Estimates, from a fitted model

# ML-estimated elastic constant C11 [GPa]; ML-estimated modulus of elasticity [GPa]
Ca2NiMoO6 | 239 182
Ta0.88W0.12 | 293 208
In3Tb4As3S18 | 74 54
MnAl1.5La0.5O4 | 246 185
CeSb12Rh4 | 174 133
tetragonal YbAsS4 (I4_1/amd, no. 141) | 76 48.1
NbCsAs2O6 | 88 52
Ti0.78V0.22 | 140 89
TiMoV | 255 152
Al0.64Ga0.16Co6.32Ru0.88 | 244 219
MoNbHf | 246 147
Zn2Ge | 107 91
trigonal Sb3Ni2 (P-3m1, no. 164) | 163 123
PtO1.94Cl0.06 | 311 184
GdNi2SiCu | 194 149
Cd2Ge | 90 66
HCdN | 104 70
cubic Ni2GaNd (Fm-3m, no. 225) | 155 93
Cr2NaRb3O8 | 56 38.3
Hg9S7Cl12 | 30.2 24.7
Cr2KCl7 | 38.2 26.8
Fe0.47Ni0.53 | 255 201
Zr0.56Mo0.44 | 216 132
Ta2MgPb3O9 | 165 154
Ga3Cd2Yb2 | 108 89
Al0.8Co6.32W0.8096Te0.0704 | 266 251